# ML estimates for materials that may not exist (not calculations)

[ML-r²SCAN+rVV10 with HSE06 band edges] orthorhombic Rb2S5 (001) with a hexagonal Ti3Se4 (10-10) overlayer (remark: this method failed a lab check): electron Schottky barrier = 1.3 eV
[ML-r²SCAN+rVV10 with HSE06 band edges] Sr2Ge2Se5 [P21/c], Sb on Se's site, in the growth that favours it most (remark: further charges may be stable): E_form (EF at midgap) = 1.3 eV
[ML-r²SCAN and PBEsol+U] NiGa2Se4 [C2, No. 5]: static dielectric constant κ = 12
[ML-DFT-r2SCAN] CsKSi4O9 [P2], (10-1) surface: ionization potential (IP) = 5.5 eV
[ML-DFT-r2SCAN] Zr9Mn24Nb4Tc2Sb12 [P4mm]: predicted VBM–CBM gap = 0.0 eV
[ML-DFT-r2SCAN] Ca2MgWCl6 [Fm-3m, No. 225]: hole mass = 4 m_e
[ML-DFT-r2SCAN] VO(NO3)2 [I4/mcm, No. 140] (remark: without LO-TO splitting): top zone-centre optical mode = 1745 cm⁻¹
[ML-DFT-r2SCAN] LaAg2Si2 [I4/mmm]: average linear thermal expansivity at T = 300 K = 13 10⁻⁶/K
[ML-r²SCAN with HSE06 band edges] VSb2/ZnO (10-10) interface (remark: this method failed a lab check): electron Schottky barrier = -0.1 eV
[ML-r²SCAN+rVV10] RbIn2Bi2 [P4/nmm, No. 129]: shear modulus = 9 GPa
[ML-DFT-r2SCAN] WRu3Si2 [P-3m1, No. 164]: bulk modulus B0 = 297 GPa
[ML-DFT-r2SCAN] Ti3CH4 [R-3m, No. 166]: unscreened plasma frequency = 3.7 eV
[ML-DFT-HSE06] C14H10CuN4O6S2 [P-1, No. 2]: predicted VBM–CBM gap = 3.2 eV
[an ML model of a dielectric-dependent hybrid + SOC] junction between PbTiO3 and La0.5Bi0.5LuO3, (001) orientation, at the in-plane lattice constant of Ba0.5Pb0.5SnO3 (remark: this method failed a lab check): valence band offset of the first layer with respect to the second layer = 0.1 eV
[ML-DFT-r2SCAN] MgB4C12N [P1, No. 1]: average linear thermal expansivity at T = 300 K = 4 10⁻⁶/K
[ML-r²SCAN+rVV10] two-layer Ti2AsTe2 slab (remark: this method failed a lab check): interlayer separation energy = 0.37 J/m2